ML-r2SCAN gives monoclinic Ca4Au5Cs3 (space group No. 6) a bulk modulus divided by modulus of rigidity of 2.39.
ML-r2SCAN+rVV10 predicts that monoclinic La4Sc8Cu2NiSe9 (space group No. 13) has a bulk modulus divided by modulus of rigidity of 1.82.
ML-r2SCAN gives BaLaRuO6 (space group P312) a bulk modulus divided by modulus of rigidity of 2.81.
ML-r2SCAN gives rhombohedral SrMo2Au7O13 (space group No. 148) a bulk modulus divided by modulus of rigidity of 3.82.
ML-r2SCAN predicts that hexagonal Ba5Ga5Si (space group No. 187) has a bulk modulus divided by modulus of rigidity of 1.70.
ML-r2SCAN predicts that hexagonal MnMoZn2 (space group No. 194) has a bulk modulus divided by modulus of rigidity of 2.07.
ML-r2SCAN predicts that monoclinic Ca2Fe2In (space group No. 12) has a bulk modulus divided by modulus of rigidity of 1.85.
ML-r2SCAN+rVV10 gives C14H13CoClO7 (space group P-1) a bulk modulus divided by modulus of rigidity of 2.32.
ML-r2SCAN predicts that Nb2AlGaGe2Ru2 (space group C2) has a bulk modulus divided by modulus of rigidity of 2.03.
ML-r2SCAN predicts that tetragonal K2CuSiO4 (space group No. 82) has a bulk modulus divided by modulus of rigidity of 2.17.
ML-r2SCAN gives monoclinic iridium diphosphide (space group No. 14) a bulk modulus divided by modulus of rigidity of 1.44.
ML-r2SCAN predicts that trigonal LiFe2Ni4Ge3 (space group No. 147) has a bulk modulus divided by modulus of rigidity of 2.69.